formula & space group & functional & interband ε2 (0.5 eV) \\
\hline
BiGaSr$_{2}$Sb & Pmmn, No. 59 & ML-r²SCAN+rVV10 & 4.03 \\
HfRhZn3 & P21/m & ML-DFT-r2SCAN & 52 \\
Ba6In2Ag9Sn & R3m & ML-DFT-r2SCAN & 57 \\
Ag3WRh4 & I4/mmm & ML-DFT-r2SCAN & 67 \\
ZnAuMgCa & R3m, No. 160 & ML-DFT-r2SCAN & 67 \\
AlYAs & Pnma, No. 62 & ML-DFT-r2SCAN & 32.3 \\
In$_{2}$MgPr$_{3}$ & P$\bar{3}$m1, No. 164 & ML-DFT-r2SCAN & 22.0 \\
Ga$_{2}$Y$_{5}$Ge$_{2}$ & Fmm2, No. 42 & ML-DFT-r2SCAN & 35.7 \\